ML-r2SCAN+rVV10 with HSE06 band edges gives manganese at the antimony position in monoclinic BiSbTe<sub>3</sub> in No. 10 (at the defect's most favorable μ limit) (remark: further charges may be stable) a formation energy for E<sub>F</sub> in the middle of the band gap of -0.04 eV.
ML-r2SCAN with HSE06 band edges predicts that a lithium-on-antimony antisite defect in monoclinic Li<sub>3</sub>Mg<sub>6</sub>In<sub>3</sub>B<sub>12</sub>Sb<sub>14</sub> in No. 7 (at the defect's most favorable μ limit) (remark: further charges may be stable) has a formation energy for E<sub>F</sub> in the middle of the band gap of 1.60 eV.
ML-r2SCAN+rVV10 with HSE06 band edges gives Au on Al's site in InAlAs2 in P-4m2 (in the growth that favours it most) (remark: further charges may be stable) a formation energy for E<sub>F</sub> in the middle of the band gap of 1.39 eV.
ML-r2SCAN with HSE06 band edges gives Ca vacancy in CaMgGe2O6 in C2/c (in the growth that favours it most) (remark: further charges may be stable) a formation energy for E<sub>F</sub> in the middle of the band gap of 2.33 eV.
ML-r2SCAN with HSE06 band edges predicts that Zr on Zn's site in Zn8SSe7 in F-43m (in the growth that favours it most) (remark: further charges may be stable) has a formation energy for E<sub>F</sub> in the middle of the band gap of 1.51 eV.
ML-r2SCAN with HSE06 band edges predicts that vanadium at the zinc position in orthorhombic ZnSiAsP in No. 24 (at the defect's most favorable μ limit) (remark: further charges may be stable) has a formation energy for E<sub>F</sub> in the middle of the band gap of 1.39 eV.
an ML model of the study of a defect (r2SCAN, against HSE06's band edges) gives an interstitial hydrogen atom in monoclinic dibismuth trimolybdenum dodecaoxide (Bi<sub>2</sub>Mo<sub>3</sub>O<sub>12</sub>) in No. 14 (remark: further charges may be stable) a defect formation enthalpy at mid-gap E<sub>F</sub> under the growth conditions most favourable to the defect of -0.13 eV.
an ML model of the study of a defect (r2SCAN, against HSE06's band edges) gives Ti on V's site in GaVO4 in I41/amd (remark: further charges may be stable) a defect formation enthalpy at mid-gap E<sub>F</sub> under the growth conditions most favourable to the defect of 1.61 eV.
ML-r2SCAN+rVV10 with HSE06 band edges gives a selenium self-interstitial in rhombohedral Al<sub>2</sub>Se<sub>2</sub>O in No. 160 (at the defect's most favorable μ limit) (remark: further charges may be stable) a formation energy for E<sub>F</sub> in the middle of the band gap of 2.07 eV.
ML-r2SCAN with HSE06 band edges predicts that a rhodium self-interstitial in monoclinic Y<sub>3</sub>InRh<sub>4</sub>O<sub>12</sub> in No. 6 (at the defect's most favorable μ limit) (remark: further charges may be stable) has a formation energy for E<sub>F</sub> in the middle of the band gap of 5.67 eV.
ML-r2SCAN with HSE06 band edges gives fluorine at the sulfur position in tetragonal ordered Mg<sub>0.8</sub>Cd<sub>0.2</sub>S in No. 119 (at the defect's most favorable μ limit) (remark: further charges may be stable) a formation energy for E<sub>F</sub> in the middle of the band gap of 1.07 eV.
an ML model of the study of a defect (r2SCAN, against HSE06's band edges) predicts that an interstitial hydrogen atom in orthorhombic MgGaON in No. 29 (remark: further charges may be stable) has a defect formation enthalpy at mid-gap E<sub>F</sub> under the growth conditions most favourable to the defect of 1.05 eV.
ML-r2SCAN with HSE06 band edges predicts that lithium at the strontium position in trigonal SrMg<sub>2</sub>N<sub>2</sub> in No. 164 (at the defect's most favorable μ limit) (remark: further charges may be stable) has a formation energy for E<sub>F</sub> in the middle of the band gap of 1.26 eV.
ML-r2SCAN with HSE06 band edges predicts that selenium at the antimony position in cubic ScPtSb in No. 216 (at the defect's most favorable μ limit) (remark: further charges may be stable) has a formation energy for E<sub>F</sub> in the middle of the band gap of 1.91 eV.
ML-r2SCAN+rVV10 with HSE06 band edges predicts that chlorine at the sulfur position in monoclinic Ge<sub>2</sub>P<sub>2</sub>S<sub>6</sub> in No. 7 (at the defect's most favorable μ limit) (remark: further charges may be stable) has a formation energy for E<sub>F</sub> in the middle of the band gap of 1.12 eV.
ML-r2SCAN+rVV10 with HSE06 band edges predicts that a strontium monovacancy in orthorhombic strontium thioindate (SrIn<sub>2</sub>S<sub>4</sub>) in No. 70 (at the defect's most favorable μ limit) (remark: further charges may be stable) has a formation energy for E<sub>F</sub> in the middle of the band gap of 1.64 eV.